Compound	Space group	Case	Theory	Remark	Result
hexagonal UCo₂Pt₃ intermetallic	P6/mmm, No. 191	-	ML-r²SCAN	-	modulus of rigidity 88 GPa
monoclinic LuSF	P2₁/c, No. 14	F-on-S antisite (F_{S})	ML-HSE	further charges may be stable	(-/0) charge transition level above the VBM 3.65 eV